monolayer SnS on ZrC(100) was studied in ML-r²SCAN+rVV10 with HSE06 band edges (remark: this method failed a lab check), where its electron barrier equals 1.19 eV.
the GaP0.3125As0.6875/Hg0.1875Cd0.5Mg0.3125S heterojunction grown on In0.625Ga0.375P(001) was studied in ML-HSE06+SOC (remark: this method failed a lab check), where its hole barrier from the first layer into the second equals 1.39 eV.
Within ML-DD-RSH-CAM, zinc-site lithium in O4SiZn2-II (remark: further charges may be stable) is found to have a transition level above valence band (0/-1) of 2.40 eV.
Within ML-r²SCAN+rVV10, amorphous Al55Hf25Ti20 oxide (remark: a learned potential made the glass) is found to have a density of 5.27 g/cm³.
Within ML-HSE06 hybrid DFT, the Ge2LiO6Sc pyroxene (001) surface (from the bulk band edges) is found to have an ionization potential of 8.61 eV.
the Ag2F8RhSr (310) surface (I4/m, tetragonal) was studied in ML-r2SCAN meta-GGA, where its surface energy equals 0.42 J/m².
Within ML-r²SCAN with HSE06 band edges, interstitial Li in LiCaP (F-43m) (in the growth that favours it most) (remark: further charges may be stable) is found to have a formation energy with Fermi level in mid gap of -0.15 eV.
Ba2Cu2Sn3Te10Y2 (C2/c, monoclinic) (temperature: 300) was studied in ML-r2SCAN meta-GGA, where its mean lattice thermal conductivity with one isotope of each element at 300 K by the Boltzmann equation in r2SCAN equals 0.44 W/(m K).
amorphous Ge0.62In0.38O1.81 was studied in ML-r²SCAN+rVV10 (remark: a learned potential made the glass), where its Young's modulus equals 81 GPa.
Within ML-r²SCANh, Fe2O8Ti3 (P6_3mc, hexagonal) (remark: without LO-TO splitting) is found to have a highest zone-center phonon frequency of 740 cm⁻¹.
Paired Ni-on-Mg and Mg-on-Ni antisites in La2Mg2Ni15 (P4_2/mmc, tetragonal) (charge: 0) was studied in ML-r2SCAN meta-GGA, where its energy to exchange two nearby atoms equals 0.55 eV.
V_Te migration in CaHg3Te4 (P-43m, cubic) (ion charge: -2, path: the easiest) was studied in ML-r²SCAN+rVV10 on a learned potential's paths, where its migration barrier equals 0.64 eV.